Properties predicted by machine learning for possibly hypothetical materials.

ML-r2SCAN+rVV10 with HSE06 band edges run on Fm-3m RbF(100) on C2/c SrAl4O7(100) finished: valence band lineup (film measured from the substrate) = -1.94 eV
ML-hybrid DFT (HSE06) run on a-As33S37Sb30 (remark: a learned potential made the glass) finished: estimated electronic gap not counting tail states = 1.82 eV
ML-hybrid DFT (HSE06) run on Zn8B4Br3ClO12 (C2/c) finished: electronic contribution to the dielectric constant = 2.88
ML-GW (G0W0 from r2SCAN) run on TbSbO4 (P2/c, No. 13) (remark: 4f levels left out) finished: estimated bandgap = 5.03 eV
ML-hybrid DFT (HSE06) run on MgGa2O4 (magnesium gallate) (P4122, No. 91), Si-for-Ga substitution (SiGa) (remark: further charges may be stable) finished: ε(+/0) − Ev = 4.78 eV
ML-DFT (r2SCAN) run on TbBSi2O7 (C2, No. 5) finished: effective hole mass = 3.6 mₑ
ML-hybrid DFT (HSE06) run on Ti3Ni2O8 (R-3m, No. 166) finished: estimated bandgap = 3.40 eV
ML-r2SCAN+rVV10 run on P21/c MoO2(10-1) covered by C2/m Zn2V2O7(021) (remark: this method failed a lab check) finished: work of separation W_sep = 1.59 J m⁻²
ML-r2SCAN with HSE06 band edges run on Hf3MoN6 (Ibca, No. 73), N monovacancy (VN) (remark: further charges may be stable) finished: ε(+/0) − Ev = 1.72 eV
ML-r2SCAN+U run on MnAl2TiO6 (R3, No. 146) finished: B0 = 209 GPa
ML-DFT (r2SCAN) run on CsLiCl2 (P4/nmm) finished: clamped-ion permittivity ε∞ computed with the r2SCAN functional = 2.59
ML-DFT (r2SCAN) run on CrMnRu4 (Amm2, No. 38) finished: E_f = 0.04 eV/atom
ML-DFT (r2SCAN) run on GaPbF7 (P21) finished: clamped-ion permittivity ε∞ computed with the r2SCAN functional = 2.77
ML-DFT (r2SCAN) run on Zr2Pd3Au2 (C2/m, No. 12) finished: plasma frequency = 3.52 eV
ML-r2SCAN with HSE06 band edges run on Zr3Si2 on top of diamond(001) (remark: this method failed a lab check) finished: electron Schottky barrier = 3.95 eV
ML-DFT (r2SCAN) run on Sr7MgAs8Pd7Rh (I41md, No. 109) finished: ρ(300 K) = 47 μΩ·cm
ML-DD-RSH-CAM run on Sr3(PO4)2 (strontium phosphate) (R-3m, No. 166), C-for-O substitution (CO) (remark: further charges may be stable) finished: ε(+/0) − Ev = 4.56 eV
ML-DFT (r2SCAN) run on Ni3Pd (I4/mmm, No. 139) finished: B0 = 200 GPa
ML-GW (G0W0 from r2SCAN) run on GeS2 (P63mc) finished: estimated bandgap = 1.53 eV
ML-r2SCAN+rVV10 run on Cd7I12 (P2/m), (100) surface finished: ionisation energy = 6.00 eV
ML-r2SCAN with HSE06 band edges run on Pt3Sn on InGaP2(110) (remark: this method failed a lab check) finished: electron Schottky barrier = 0.89 eV
ML-r2SCAN+rVV10 on a learned potential's paths run on KAg3Se2 (Fd-3m), Se migration by the interstitial mechanism, path: the easiest finished: migration energy barrier = 0.46 eV
ML-DFT (r2SCAN) run on Hg2Hf4Sn3 (I4/mmm), (109) surface finished: WF = 4.30 eV
ML-r2SCAN and HSE06 run on Sr5CuO6 (C2/m) finished: low-frequency dielectric constant = 20.7
ML-r2SCAN, quasi-harmonic to first order run on Ag3Sn (Pmmn, No. 59) finished: average linear CTE at room temperature (r2SCAN) = 23.5 ppm/K
ML-DFT (r2SCAN) run on Heusler Co2FeGa finished: αV/3 at room temperature = 10.4 ppm/K
ML-DFT (r2SCAN) run on Mn8ZnPt7 (R-3m, No. 166) finished: estimated bandgap = 0.00 eV
an ML model of a dielectric-dependent hybrid + SOC run on SrxPb1−xHfO3 (x = 0.5)/KxNa1−xNbO3 (x = 0.5) heterojunction on a (001) BaSn0.5Ge0.5O3 substrate (remark: this method failed a lab check) finished: valence band lineup (first layer measured from the second layer) = 0.73 eV
ML-DFT (r2SCAN) run on BaLa2Ag3 (P6/mmm) finished: plasma frequency = 3.19 eV
ML-r2SCAN+rVV10 run on Al2SnSe4 (P21/m, No. 11) (remark: without LO-TO splitting) finished: highest Γ-point phonon frequency = 418 cm^-1
ML-hybrid DFT (HSE06) run on Cu2Al2TeSe3 (C2, No. 5), N-for-Te substitution (NTe) (remark: further charges may be stable) finished: ε(0/-) − Ev = 0.04 eV
ML-DFT (r2SCAN) run on amorphous Ge36Te21Se43 (remark: a learned potential made the glass) finished: total dielectric constant (electronic + ionic) = 14.2